Machine-learning estimates, not calculations

* Fm-3m ZrN(100)/P2_12_12_1 BaSiO3(001) stack: estimated r2SCAN+rVV10 (remark: this method failed a lab check: work of separation) W_sep 0.93 J m-2
* Cmcm TaB(001) on P42/mnm GeO2(100): estimated r2SCAN+rVV10 (remark: this method failed a lab check: work of separation) W_sep 2.67 J m-2
* Cmcm FeAl6(001)/I4_1/amd Sn(100) stack: estimated r2SCAN+rVV10 W_sep 1.61 J m-2
* In(101) on BN(110) (zinc blende structure): estimated r2SCAN+rVV10 (remark: this method failed its lab check) W_sep 0.64 J m-2
* P6_3/mmc Ti(10-11)/P2_1/c TlAsS2(001) stack: estimated r2SCAN+rVV10 (remark: this method failed a lab check: work of separation) W_sep 3.66 J m-2
* Ru(0001)/Ni2Si(101): estimated r2SCAN+rVV10 (remark: this method has passed no lab check, and failed one on pairs that react) W_sep 4.78 J m-2
* Cu(001)/NaTaO3(120): estimated r2SCAN+rVV10 (remark: this method failed a lab check: a work of adhesion's change between two substrates) W_sep 0.61 J m-2
* R-3c LaCuO3(01-12) on Pnma BaI2(100): estimated r2SCAN+rVV10 (remark: this method failed a lab check: work of separation) W_sep 0.46 J m-2
* Pm-3m NbIr3(111)/F-43m CdTe(100) stack: estimated r2SCAN+rVV10 (remark: this method failed a lab check: work of separation) W_sep 1.97 J m-2
* Fm-3m CdO(100) on P41212 SiO2(100): estimated r2SCAN+rVV10 W_sep 2.02 J m-2
* P4/nmm SnO(001) on Immm Rb2PtS2(001): estimated r2SCAN+rVV10 W_sep 0.29 J m-2
* I4/mcm CoSn2(100) on Pm-3m ScRh3(111): estimated r2SCAN+rVV10 W_sep 2.67 J m-2
* Zr(0001)/BeO(11−20): estimated r2SCAN+rVV10 (remark: this method failed a lab check: a work of adhesion's change between two substrates) W_sep 1.32 J m-2
* Ima2 Ba2In2O5(100) on I-4 ZnAl2Te4(100): estimated r2SCAN+rVV10 W_sep 1.83 J m-2
* F-43m InAs(100)/I4/mmm Ca4P2O(001) stack: estimated r2SCAN+rVV10 W_sep 0.97 J m-2
* Fm-3m PtSn2(111) on R-3m Sb2Te2Se(0001): estimated r2SCAN+rVV10 (remark: this method failed a lab check: work of separation) W_sep 0.37 J m-2
* Ibam Ti6Ge5(010)/Pm-3m Ba3SnO(100) stack: estimated r2SCAN+rVV10 W_sep 1.67 J m-2
* Fm-3m CoSi2(111)/P-4m2 InGaSb2(100) [zincblende (110)] stack: estimated r2SCAN+rVV10 (remark: this method failed a lab check: work of separation) W_sep 1.36 J m-2
* Pbcn Rh2O3(100)/I4_1/a SrWO4(001) stack: estimated r2SCAN+rVV10 W_sep 1.91 J m-2
* Fm-3m Cu(110)/F-43m GaSb(110) stack: estimated r2SCAN+rVV10 (remark: this method failed a lab check: work of separation) W_sep 2.13 J m-2
* I4/mcm CuAl2(101)/P-6m2 WN(10-10) stack: estimated r2SCAN+rVV10 W_sep 1.8 J m-2
* Fm-3m PbS(100)/Fd-3m MgAl2O4(100) stack: estimated r2SCAN+rVV10 W_sep 1.25 J m-2
* P-3m1 Zr5Te6(11-20)/P2_1/m Nb2Se3(10-1) stack: estimated r2SCAN+rVV10 W_sep 0.94 J m-2
* Pmmn TaNi3(001)/I4/mmm WSi2(101) stack: estimated r2SCAN+rVV10 W_sep 4.47 J m-2
* Pm-3m ZrRu(110)/P6_3/mmc MoSe2(0001) stack: estimated r2SCAN+rVV10 (remark: this method failed a lab check: work of separation) W_sep 1.4 J m-2
* F-43m AlSb(110)/I-43d Th3P4(110) stack: estimated r2SCAN+rVV10 W_sep 1.19 J m-2
* Pm-3m NiAl(110)/R-3m As(0001) stack: estimated r2SCAN+rVV10 W_sep 0.93 J m-2
* Li(110)/KMgF3(110): estimated r2SCAN+rVV10 (remark: this method failed a lab check: a work of adhesion's change between two substrates) W_sep 0.73 J m-2
* Fm-3m TbTe(100)/P4/mbm Mo3B2(100) stack: estimated r2SCAN+rVV10 W_sep 2.45 J m-2
* Pnma NiGe(001)/P-6m2 LiPd(10-10) stack: estimated r2SCAN+rVV10 W_sep 2.85 J m-2
* P6_222 TaGe2(0001)/I4/mcm KInTe2(100) stack: estimated r2SCAN+rVV10 (remark: this method failed a lab check: work of separation) W_sep 1.11 J m-2
* Fm-3m Al(110)/Fm-3m Co2FeSi(111) stack: estimated r2SCAN+rVV10 W_sep 4.19 J m-2